Machine-learning estimates, not calculations

Q: What does ML-predicted r2SCAN+rVV10 give for an Ag2BaSnS4(010)/GeS2(001) stack?
A: The work of separation is 0.18 J/m².

Task: estimate the ML-predicted r2SCAN+rVV10 result for a Nb2C(100)/TaN(11-20) (P-62m) stack.
Answer: work of separation 3.28 J/m²

Task: estimate the ML-predicted r2SCAN+rVV10 result for a HoTl(110)/Nb(110) stack.
Answer: work of separation 2.97 J/m²

Task: estimate the ML-predicted r2SCAN+rVV10 result for Pnma SrCO3(100) on R-3c Cr2O3(0001).
Answer: work of separation 1.11 J/m²

Task: estimate the ML-predicted r2SCAN+rVV10 result for Zr(0001) bonded to TiSi-terminated Ti5Si3(0001) (Mn5Si3 structure) (remark: this method has passed no lab check, and failed one on pairs that react).
Answer: work of separation 3.6 J/m²

Task: estimate the ML-predicted r2SCAN+rVV10 result for a PaIr3(100)/NdB3O6(10-1) stack (remark: this method failed a lab check: work of separation).
Answer: work of separation 1.48 J/m²

Q: What does ML-predicted r2SCAN+rVV10 give for Pm-3m MgPd(100) on I-4 Cu2ZnSnSe4(100) (remark: this method failed a lab check: work of separation)?
A: The work of separation is 1.7 J/m².

Task: estimate the ML-predicted r2SCAN+rVV10 result for a Ni3B(010)/ZrSi(010) stack.
Answer: work of separation 4.79 J/m²

Q: What does ML-predicted r2SCAN+rVV10 give for Pnnm CaCl2(110) on P42/mnm MgF2(100)?
A: The work of separation is 0.63 J/m².

Task: estimate the ML-predicted r2SCAN+rVV10 result for a Pd(110)/NaCl(100) stack (remark: this method failed a lab check: work of separation).
Answer: work of separation 0.83 J/m²

Task: estimate the ML-predicted r2SCAN+rVV10 result for a Ti2AlN(0001)/PrCd(110) stack.
Answer: work of separation 2.79 J/m²

Task: estimate the ML-predicted r2SCAN+rVV10 result for Pnma SrRuO3(010) on P-6m2 WC(10-10).
Answer: work of separation 2.86 J/m²